Calculated results with some random noise added

[approximate HSE06 hybrid DFT] 4H-SiC (P63mc), germanium-magnesium pair (Ge_Si–Mg_Si): binding energy (positive if they attract) (Fermi level at mid-gap) = 0.02 eV
[approximate HSE06 hybrid DFT] corundum (Al2O3), zinc-vacancy pair (Zn_Al–V_O): binding energy (positive if they attract) (Zn_Al(-1) + v_O(+2) → Zn_Al–v_O(+1)) = 1.3 eV
[approximate HSE06 hybrid DFT] HfZrO4 (Pc), F on O's site next to La on Zr's site, an ordered alloy: binding energy (positive if they attract) (between neutral defects) = 4.69 eV
[approximate HSE06 hybrid DFT] Si2N2O (Cmc21), P on Si's site next to interstitial H (remark: some electrons of P_Si–H_i(-4) may be the host's own; P_Si–H_i(-4) may not be converged; the host may rearrange around P_Si–H_i(-4); some electrons of P_Si(-3) may be the host's own): binding energy (positive if they attract) (P_Si(-3) + H_i(-1) → P_Si–H_i(-4)) = -0.25 eV
[approximate HSE06 hybrid DFT] diamond-cubic Ge, indium-silicon pair (In_Ge–Si_Ge): binding energy (positive if they attract) (In_Ge(-1) + Si_Ge(0) → In_Ge–Si_Ge(-1)) = -0.42 eV
[approximate HSE06 hybrid DFT] α-quartz SiO2, hafnium-tin pair (Hf_Si–Sn_Si): binding energy (positive if they attract) (Hf_Si(0) + Sn_Si(0) → Hf_Si–Sn_Si(0)) = -0.32 eV
[approximate HSE06 hybrid DFT] baddeleyite (ZrO2), germanium-strontium pair (Ge_Zr–Sr_Zr): binding energy (positive if they attract) (Ge_Zr(0) + Sr_Zr(-2) → Ge_Zr–Sr_Zr(-2)) = 0.24 eV
[approximate HSE06 hybrid DFT] beta-Ga2O3 (C2/m), carbon-sulfur pair (C_O–S_O): binding energy (positive if they attract) (C_O(0) + S_O(0) → C_O–S_O(0)) = 1.23 eV
[approximate HSE06 hybrid DFT] C-type Y2O3, aluminum-aluminum pair (Al_Y–Al_Y): binding energy (positive if they attract) (between neutral defects) = 1.11 eV
[approximate HSE06 hybrid DFT] diamond cubic Si, bismuth-phosphorus pair (Bi_Si–P_Si): binding energy (positive if they attract) (between neutral defects) = 1.12 eV
[approximate HSE06 hybrid DFT] 2H-MoS2 (P63/mmc), interstitial H next to interstitial H: binding energy (positive if they attract) (between neutral defects) = 2.57 eV
[approximate HSE06 hybrid DFT] baddeleyite-type HfO2, aluminum-strontium pair (Al_Hf–Sr_Hf) (remark: the host may rearrange around Al_Hf–Sr_Hf(+1); a lower state of Al_Hf–Sr_Hf(+1) may be missing; the host may rearrange around Sr_Hf(+1)): binding energy (positive if they attract) (Al_Hf(0) + Sr_Hf(+1) → Al_Hf–Sr_Hf(+1)) = 1.78 eV
[approximate HSE06 hybrid DFT] rutile (TiO2), vacancy-hydrogen pair (V_Ti–H_i) (remark: sensitive to the host's soft mode): binding energy (positive if they attract) (Fermi level at mid-gap) = 0.3 eV
[approximate HSE06 hybrid DFT] CuAu-I ordered GaInAs2, silicon-tin pair (Si_Ga–Sn_In), ordered mixed crystal: binding energy (positive if they attract) (between neutral defects) = -0.01 eV
[approximate HSE06 hybrid DFT] C-type Sc2O3, zirconium-hydrogen pair (Zr_Sc–H_i): binding energy (positive if they attract) (Fermi level at the host's own trapped hole's level) = -0.12 eV
[approximate HSE06 hybrid DFT] zincblende ZnTe, aluminum-nitrogen pair (Al_Zn–N_Te): binding energy (positive if they attract) (between neutral defects) = 2.79 eV
[approximate HSE06 hybrid DFT] zincblende GaAs, selenium-silicon pair (Se_As–Si_Ga): binding energy (positive if they attract) (between neutral defects) = 0.28 eV